Y3Zn3Pt2Au (space group P-62m) by ML-DFT (r2SCAN) → states at the Fermi level 0.660 per eV per atom
La2CuPtC (space group P4/mmm) by ML-DFT (r2SCAN) → states at the Fermi level 0.606 per eV per atom
Ti3TaS8 (space group R-3m) by ML-r²SCAN+rVV10 → states at the Fermi level 0.400 per eV per atom
MnCrB (space group Imm2) by ML-DFT (r2SCAN) → states at the Fermi level 0.479 per eV per atom
Rh2IrZr (space group P4/mmm) by ML-DFT (r2SCAN) → states at the Fermi level 0.693 per eV per atom
Sc8Ga2Rh (space group C2/m) by ML-DFT (r2SCAN) → states at the Fermi level 0.72 per eV per atom
Co5CuPt6 (space group Immm) by ML-DFT (r2SCAN) → states at the Fermi level 0.578 per eV per atom
TiTaTc2 (space group Fm-3m) by ML-DFT (r2SCAN) → states at the Fermi level 0.537 per eV per atom
CaPt5Zn7 (space group Imm2) by ML-DFT (r2SCAN) → states at the Fermi level 0.312 per eV per atom
CaCu2Al4Ge (space group Pmm2) by ML-DFT (r2SCAN) → states at the Fermi level 0.228 per eV per atom
Zr10Ge4MoC2N4 (space group P-3m1) by ML-DFT (r2SCAN) → states at the Fermi level 0.362 per eV per atom
YRuPO (space group P4/nmm) by ML-DFT (r2SCAN) → states at the Fermi level 0.217 per eV per atom